compound	space group	case	theory	remark	result
ZnGeAs2	I-42d, No. 122	arsenic interstitial	ML-DFT-HSE06	further charges may be stable	E(+/0) - E_VBM 0.59 eV
ordered Ti2.5Zr0.5C2	C2/m, No. 12	(001) facet	ML-DFT-r2SCAN	-	surface energy per unit area 2.29 J m-2
PrFeB4	Pbam, No. 55	-	ML-DFT-r2SCAN	-	G 162 GPa
Hf2Ta4C5	C2/m, No. 12	-	ML-DFT-r2SCAN	-	formation energy from the elements -0.84 eV/atom